# Estimates from a network trained on simulations (not first-principles results)

We ran ML-r²SCAN+rVV10 with HSE06 band edges on the Ca₂N/ML Bi₂Se₃ junction (remark: this method failed a lab check) and found that its electron Schottky barrier is -0.71 eV. When the NiSi₂ (111)/ML GeS junction is calculated with ML-r²SCAN+rVV10 with HSE06 band edges (remark: this method failed a lab check), the electron Schottky barrier is 1.12 eV. We ran ML-r²SCAN+rVV10 with HSE06 band edges on the NbC (100)/ML MoSi₂N₄ junction (remark: this method failed a lab check) and found that its electron Schottky barrier is 0.05 eV. When monolayer GaTe on Os(0001) is calculated with ML-r²SCAN+rVV10 with HSE06 band edges (remark: this method failed a lab check), the electron Schottky barrier is 0.74 eV. We ran ML-r²SCAN+rVV10 with HSE06 band edges on monolayer PtS2 on TaSe2 (remark: this method failed a lab check) and found that its electron Schottky barrier is 1.30 eV. We ran ML-r²SCAN+rVV10 with HSE06 band edges on the As (01-12)/ML Bi₂Te₃ junction (remark: this method failed a lab check) and found that its electron Schottky barrier is -0.53 eV. When the Cu₃Au (111)/ML PdSe₂ junction is calculated with ML-r²SCAN+rVV10 with HSE06 band edges (remark: this method failed a lab check), the electron Schottky barrier is 0.86 eV. When monolayer WSe2 on Nb2CS2 is calculated with ML-r²SCAN+rVV10 with HSE06 band edges (remark: this method failed a lab check), the electron Schottky barrier is 1.85 eV. We ran ML-r²SCAN+rVV10 with HSE06 band edges on the NbN (100)/ML GaTe junction (remark: this method failed a lab check) and found that its electron Schottky barrier is 0.28 eV. When the Pb (100)/ML BiOCl junction is calculated with ML-r²SCAN+rVV10 with HSE06 band edges (remark: this method failed a lab check), the electron Schottky barrier is -0.30 eV. When the ZrN (100)/ML GaS junction is calculated with ML-r²SCAN+rVV10 with HSE06 band edges (remark: this method failed a lab check), the electron Schottky barrier is 0.43 eV. When monolayer Bi2Se3 on ZrSiTe is calculated with ML-r²SCAN+rVV10 with HSE06 band edges (remark: this method failed a lab check), the electron Schottky barrier is -0.40 eV. When the NbSe₂/ML WS₂ junction is calculated with ML-r²SCAN+rVV10 with HSE06 band edges (remark: this method failed a lab check), the electron Schottky barrier is 1.75 eV. When the Sn (100)/ML α-In₂Se₃ (tetrahedral In down) junction is calculated with ML-r²SCAN+rVV10 with HSE06 band edges (remark: this method failed a lab check), the electron Schottky barrier is 0.28 eV. We ran ML-r²SCAN+rVV10 with HSE06 band edges on the Rh (111)/ML ZrS₃ junction (remark: this method failed a lab check) and found that its electron Schottky barrier is 0.34 eV. We ran ML-r²SCAN+rVV10 with HSE06 band edges on monolayer PdSe2 on TaS2 (remark: this method failed a lab check) and found that its electron Schottky barrier is 1.82 eV.